NiS(02-21)/KH(100) was studied in ML-r2SCAN+rVV10 with HSE06 band edges (remark: this method failed a lab check), where its electron barrier height equals 3.20 eV.